Properties predicted by machine learning (not first-principles results):

With ML-DFT-r2SCAN, we obtain for the (103) face of BaCaMg2P2F2 in No. 129 a surface energy of 0.67 J/m².

With ML-r2SCAN+rVV10, we obtain for the (110) face of BeGeP2 in No. 115 a surface energy of 1.32 J/m².

With ML-r2SCAN+rVV10, we obtain for the (0001) surface of Mg6CaY2O9 in P-31m a surface energy of 1.02 J/m².

Calculations on the (10-10) surface of Cr6CTe2 in P-31m with ML-DFT-PBEsol yield a surface energy of 1.06 J/m².

With ML-r2SCAN+rVV10, we obtain for the (101) face of RbNaMoO4 in No. 9 a surface energy of 0.39 J/m².

Calculations on the (001) surface of CrVN in P4/nmm with ML-DFT-r2SCAN yield a surface energy of 1.44 J/m².

Calculations on the (010) face of La6Sb3As2P in No. 12 with ML-r2SCAN+rVV10 yield a surface energy of 1.01 J/m².

Calculations on the (111) face of PdCu4Sb in No. 216 with ML-DFT-r2SCAN yield a surface energy of 1.15 J/m².

With ML-DFT-r2SCAN, we obtain for the (3-1-21) face of ScIn3Se6 in No. 163 a surface energy of 0.28 J/m².

With ML-DFT-r2SCAN, we obtain for the (001) face of TaNb5WBi in No. 25 a surface energy of 2.06 J/m².

Calculations on the (20-21) surface of Au in P63/mmc with ML-r2SCAN+rVV10 yield a surface energy of 1.23 J/m².

Calculations on the (111) face of MgAgZn in No. 38 with ML-DFT-r2SCAN yield a surface energy of 1.01 J/m².

Calculations on the (21-30) face of Pd2Si3 in No. 194 with ML-DFT-r2SCAN yield a surface energy of 1.14 J/m².

With ML-DFT-r2SCAN, we obtain for the (001) surface of BaV2Co2GaAl2As in P4mm a surface energy of 0.50 J/m².

Calculations on the (10-10) face of Ca3Zr7Ag8 in No. 189 with ML-DFT-r2SCAN yield a surface energy of 1.15 J/m².

With ML-r2SCAN+U, we obtain for the (10-17) surface of Mo2FeCuO6 in R3 a surface energy of 1.00 J/m².

Calculations on the (010) face of ZnIn2IrO6 in No. 15 with ML-DFT-r2SCAN yield a surface energy of 1.13 J/m².

With ML-DFT-r2SCAN, we obtain for the (101) surface of Ru2Pt3 in I4/mmm a surface energy of 2.37 J/m².

With ML-DFT-r2SCAN, we obtain for the (20-1) surface of Y2PdO5 in C2/m a surface energy of 1.04 J/m².

With ML-DFT-r2SCAN, we obtain for the (213) face of BaPtH3 in No. 139 a surface energy of 0.46 J/m².

Calculations on the (100) face of SnIrSe in No. 14 with ML-DFT-r2SCAN yield a surface energy of 0.92 J/m².

With ML-DFT-r2SCAN, we obtain for the (10-14) face of ScPaC2 in No. 166 a surface energy of 1.14 J/m².

With ML-DFT-r2SCAN, we obtain for the (001) face of ScGa4 in No. 139 a surface energy of 0.72 J/m².

Calculations on the (100) face of TmIrTe in No. 216 with ML-r2SCAN+rVV10 yield a surface energy of 1.40 J/m².